Predictions of a model fitted to DFT for materials that may not exist

| crystal | symmetry | functional | Young's modulus E [GPa] |
|---|---|---|---|
| Cu₈PdAl₁₅O₃₂ | C2/m | ML-r2SCAN+U | 238 |
| Ti₁₀SiCN₈ | C2/m | ML-r²SCAN | 424 |
| NiIrPdTe₂ | Pnma | ML-r2SCAN+rVV10 | 130 |
| ScNi4Zn | F-43m | ML-r²SCAN | 196 |